Estimated by a model fitted to DFT

Compound; Space group; System; Theory; Remark; Result
HfZrO4; Pc; W on Hf's site next to a vacancy of Hf, an ordered alloy; estimated HSE06; -; binding energy of the complex for neutral pair from neutral constituents (> 0 is attractive) 4.08 eV
C (carbon); Fd-3m; (Si_C + In_C) complex; ML-predicted HSE06; -; binding energy of the complex for In_C (q = +1) + Si_C (q = 0) ⇌ (In_C-Si_C) (q = +1) (> 0 is attractive) 0.84 eV
2H-tungsten disulphide; P63/mmc; (Mg_W + B_W) complex; estimated HSE06; -; binding energy of the complex for neutral pair from neutral constituents (> 0 is attractive) 1.17 eV
cuprite dicopper oxide; -; titanium diffusing interstitially, 4+ charge state; ML-r2SCAN; -; migration barrier 0.9 eV
theta-aluminium oxide; C2/m; (Zr_Al + In_Al) complex; ML-HSE06; -; binding energy of the complex for neutral pair from neutral constituents (> 0 is attractive) 0.13 eV
wurtzite aluminum nitride; -; v_Al-mediated Lu_Al diffusion, 3- charge state; ML-predicted r2SCAN; -; migration barrier 2.85 eV
hexagonal lanthanum(III) oxide; -; (K_i + N_O) complex; ML-estimated HSE06; shallow levels aren't counted; transition level (-2/0) above E_v 5.23 eV
rutile stannic oxide; -; silicon diffusing interstitially, neutral charge state; ML-estimated HSE06; -; migration barrier 0.95 eV
beta-Si3N4; P63/m; Y on Si's site next to Zr on Si's site; ML-HSE06; -; binding energy of the complex for neutral pair from neutral constituents (> 0 is attractive) 0.23 eV
m-zirconium oxide; -; (F_i + Co_i) complex; ML-estimated HSE06; -; binding energy of the complex for Fermi level at the host's own trapped hole's level (> 0 is attractive) -0.06 eV
diamond cubic Si; Fd-3m; Cu on Si's site next to S on Si's site; ML-predicted HSE06; -; binding energy of the complex for neutral pair from neutral constituents (> 0 is attractive) 2.65 eV
TaC; Fm-3m; Zr migration by the vacancy mechanism, rock-salt, on Ta's site, paired with a vacancy of Ta; estimated r2SCAN; -; migration barrier 4.93 eV
monoclinic HfO2; P21/c; interstitial C next to interstitial H; ML-estimated HSE06; shallow levels aren't counted; transition level (+3/+5) above E_v 2.35 eV
wurtzite gallium(III) nitride; -; (v_N + F_N) complex; ML-predicted HSE06; -; binding energy of the complex for neutral pair from neutral constituents (> 0 is attractive) 0.84 eV
4H-silicon carbide; -; v_Si-mediated Na_Si diffusion, 1+ charge state; ML-r2SCAN; -; migration barrier 4.98 eV
Si2N2O (disilicon dinitride oxide); Cmc21; (Cl_i + Na_Si) complex; ML-HSE06; shallow levels aren't counted; double donor level (+1/+2) above E_v 0.03 eV
2H-WSe2; P63/mmc; Mg on W's site next to a vacancy of Se; ML-estimated HSE06; shallow levels aren't counted; acceptor level (-1/0) below E_c 0.74 eV
orthorhombic nickel monosilicide; -; v_Ni-mediated P_Ni diffusion; ML-estimated r2SCAN; -; migration barrier 2.1 eV
zinc-blende SiGe; -; (C_i + S_Ge) complex, an ordered alloy; ML-estimated HSE06; -; binding energy of the complex for E_F = E_v + E_g/2 (> 0 is attractive) 2.07 eV
cubic indium sesquioxide; -; (Lu_In + Cd_In) complex; ML-HSE06; shallow levels aren't counted; acceptor level (-1/0) above E_v 0.79 eV
zircon-type hafnium orthosilicate; -; (Na_Hf + Ge_Hf) complex; surrogate HSE06; shallow levels aren't counted; transition level (-5/-3) above E_v 5.86 eV
ZrSiO4 (zirconium orthosilicate); I41/amd; (Y_Zr + Ta_Si) complex; estimated HSE06; -; binding energy of the complex for Ta_Si (q = +1) + Y_Zr (q = 0) ⇌ (Ta_Si-Y_Zr) (q = +1) (> 0 is attractive) 0.2 eV
rhombohedral perovskite lanthanum aluminum oxide; -; (Ta_Al + B_Al) complex; surrogate HSE06; shallow levels aren't counted; triple donor level (+2/+3) above E_v 0.25 eV
α-quartz SiO2; P3221; Cu on Si's site next to Y on Si's site; ML-predicted HSE06; -; binding energy of the complex for Cu_Si (q = -3) + Y_Si (q = -1) ⇌ (Cu_Si-Y_Si) (q = -4) (> 0 is attractive) -1.67 eV
monoclinic gallia; -; (Nb_Ga + Ga_O) complex; ML-estimated HSE06; -; binding energy of the complex for Ga_O (q = -1) + Nb_Ga (q = 0) ⇌ (Ga_O-Nb_Ga) (q = -1) (> 0 is attractive) 1.02 eV
garnet Y3Al5O12; -; beryllium diffusing interstitially, 2+ charge state; ML-estimated HSE06; -; migration barrier 0.92 eV
zinc-blende indium(III) phosphide; F-43m; (Cu_i + v_In) complex; estimated HSE06; -; binding energy of the complex for v_In (q = -3) + Cu_i (q = +1) ⇌ (v_In-Cu_i) (q = -2) (> 0 is attractive) 1.82 eV
anatase titania; -; (Na_i + S_O) complex; ML-estimated HSE06; shallow levels aren't counted; transition level (+3/+5) above E_v 1.95 eV
hexagonal boron nitride; -; (B_N + As_N) complex; ML-predicted HSE06; -; binding energy of the complex for As_N (q = +1) + B_N (q = +1) ⇌ (As_N-B_N) (q = +2) (> 0 is attractive) 1.69 eV
fcc copper; -; v_Cu-mediated Cd_Cu diffusion; ML-estimated r2SCAN; -; migration barrier 0.83 eV
α-quartz germanium oxide; P3121; (Cr_i + I_O) complex; ML-predicted HSE06; shallow levels aren't counted; double donor level (+1/+2) above E_v 3.05 eV
wurtzite beryllia; -; carbon diffusing interstitially, 2+ charge state; surrogate r2SCAN; -; migration barrier 1.9 eV